These calculated values have been blurred a little, so none is exact

[approximate r2SCAN] Ge [Fd-3m], interstitial W atom carrying total charge 0, diamond-cubic (remark: At the highest saddle the closed shell isn't the lowest electronic state; If the spin changes on the way, to 2 unpaired electrons, the barrier in r2SCAN in the smaller cell could be as low as 0.76 eV; If the spin changes on the way, to 4 unpaired electrons, the barrier in r2SCAN in the smaller cell could be as low as 0.84 eV): long-range migration barrier (in all three dimensions) = 1.49 eV
[approximate r2SCAN] tetragonal ZrO2, interstitial Cu atoms, q = +2, unpaired electrons: 1 (remark: r2SCAN's barrier changed by +0.36 eV from the smaller supercell to the larger, so it may not be converged in the cell's size; With this defect the whole of the smaller supercell can distort from the tetragonal structure, and fall in r2SCAN by 0.7 eV; The lowest form's or the saddle's largest moves, in the smaller cell and then in HSE06, add up to over 0.8 Å, so HSE06's value is less sure): activation energy for migration (in all three dimensions) = 2.15 eV
[approximate r2SCAN] TiO2, Mg in interstitial configuration in the +2 charge state, anatase: migration barrier (in all three dimensions) = 0.44 eV
[approximate r2SCAN] GeO2, +1 state of vacancy-assisted F on O sites (with V_O), rutile: migration barrier (in all three dimensions) = 3.6 eV
[approximate r2SCAN] ZnS [F-43m], Na interstitial carrying total charge +1, zinc-blende: kinetic barrier to long-range diffusion (in all three dimensions) = 0.46 eV
[approximate r2SCAN] TaN [P-6m2], gallium hopping via vacancies, WC-type, on Ta's site, paired with a vacancy of Ta: activation energy for migration (within the (0 0 1) plane) = 3.12 eV
[approximate r2SCAN] ZnTe, diffusing Sb interstitials with charge +1, zinc-blende: activation energy for migration (in all three dimensions) = 0.42 eV
[approximate HSE06] zircon, ZrSiO4, Br_int carrying total charge -1 (remark: In r2SCAN a form with the displaced host atom further from the guest, or the host further rearranged, lies up to 1.1 eV below the lowest compact form): rate-limiting migration barrier (along [0 0 1]) = 0.28 eV